{"formula": "ZrSe3(001)/InTaO4(010) stack", "xc": "ML-r2SCAN+rVV10", "interface dipole (ID) [eV]": -0.7}
{"formula": "Ca2SiO4(010)/RbTmS2(0001) stack", "xc": "ML-r2SCAN+rVV10", "interface dipole (ID) [eV]": 1.2}
{"formula": "TaN(10-10) (P-6m2)/TiO2(101) (P42/mnm) stack", "xc": "ML-r2SCAN+rVV10", "interface dipole (ID) [eV]": 0.5}
{"formula": "Pnma Ni2Si(100) on F-43m BeS(110)", "xc": "ML-r2SCAN+rVV10", "interface dipole (ID) [eV]": -0.3}
{"formula": "PdAs2(100)/Nd2S3(101) stack, lattice match 2", "xc": "ML-r2SCAN+rVV10", "interface dipole (ID) [eV]": 0.9}
{"formula": "CoGa3(111)/Ba2PbO4(112) stack, lattice match 3", "xc": "ML-r2SCAN+rVV10", "interface dipole (ID) [eV]": 0.8}
{"formula": "cubic GeTe(111)/BeTe(110) stack", "xc": "ML-r2SCAN+rVV10", "interface dipole (ID) [eV]": 0.0}
{"formula": "InSb(100)/hexagonal CuAlO2(10-10) stack", "xc": "ML-r2SCAN+rVV10", "interface dipole (ID) [eV]": 0.4}
{"formula": "Al(100)/AlAs(110) stack", "xc": "ML-r2SCAN+rVV10", "interface dipole (ID) [eV]": -0.3}
{"formula": "MgF2(101)/CuCl(110) stack", "xc": "ML-r2SCAN+rVV10", "interface dipole (ID) [eV]": -0.1}
{"formula": "BeF2(10-11)/BeO(0001)A stack", "xc": "ML-r2SCAN+rVV10", "interface dipole (ID) [eV]": 1.4}
{"formula": "GeS(100)/hexagonal CdS(10-10) stack", "xc": "ML-r2SCAN+rVV10", "interface dipole (ID) [eV]": -0.5}